A fitted model's guesses for known or invented materials:

## In0.5625Ga0.4375P/Zn0.25Mg0.75S0.875Te0.125 on GaAs(110)
ML-HSE06 + SOC results
remark: this method failed a lab check
conduction-band offset (second layer minus the first layer): 0.31 eV

## LiSr3VO6 (R-3c)
ML-r2SCAN meta-GGA results
electronic part of the relative permittivity at the r²SCAN level: 4.38

## V5Ge3 (I4/mcm), (103) surface
ML-BEEF-vdW, on RPBE's structures results
CO adsorption energy (BEEF-vdW): -2.24 eV

## BaSrIn4O8 (Fd-3m), Tb on the Ba site
ML-r2SCAN with HSE06 band edges results
remark: further charges may be stable; 4f levels left out
(+1/0) CTL above the VBM: 3.04 eV

## GaAs1−xSbx (x = 0.1875)/Si1−xGex (x = 0.375) interface grown on Ge(110)
ML-HSE06 + SOC results
remark: this method failed a lab check
conduction-band offset (second layer minus the first layer): -0.21 eV

## Sr6VGa2N7 (P212121), (211) surface, from the bulk band edges
ML-r2SCAN meta-GGA results
IP: 2.45 eV

## HgBeSiO4 (I-4), H in an interstitial position
an ML model of the study of a defect (r2SCAN, against HSE06's band edges, with one trapped carrier's self-interaction removed) results
remark: further charges may be stable
defect formation energy E_f (EF at midgap, most favorable chemical potentials): 0.38 eV

## InxAl1−xAs (x = 0.625)/Al0.625Ga0.375As0.5Sb0.5 interface grown on GaAs0.1875Sb0.8125(001)
ML-HSE06 + SOC results
remark: this method failed a lab check
conduction-band offset (second layer minus the first layer): 0.66 eV

## film of Cd(0001) on AlN(11−20)
ML-r2SCAN+rVV10 with HSE06 band edges results
Ec − EF at the interface: 2.71 eV

## CuZnMg4 (I4/mcm)
ML-r2SCAN meta-GGA results
plasma frequency: 6.39 eV

## monolayer PtTe2 on Td-WTe2
ML-r2SCAN+rVV10 results
work per unit area to rigidly separate the interface: 0.27 J/m^2

## InAlP2(110)–FeNi interface
ML-r2SCAN with HSE06 band edges results
remark: this method failed a lab check
Ec − EF at the interface: 0.99 eV

## AuSe4S2Br2 (P-1), (111) surface
ML-r2SCAN+rVV10 results
vacuum work function: 5.34 eV

## Nb4CuNiO12 (C2/m)
ML-r2SCAN meta-GGA results
hole effective mass mp*: 9.1 m_0

## Y6Ni2Zn (Immm)
ML-DFT (PBEsol) results
estimated band gap Eg: 0.00 eV

## two-layer GaGeSe slab
ML-r2SCAN+rVV10 results
remark: this method failed a lab check
separation energy per unit area: 0.251 J/m^2